Crystal	Theory	Remark	Result
NbPtSi/α-Ga2O3(0001)	ML-DFT-r2SCAN	-	interface energy 0.24 J/m²
Yb on AlGaN2(000-1)	ML-r2SCAN with HSE06 band edges	this method failed a lab check	electron barrier 1.73 eV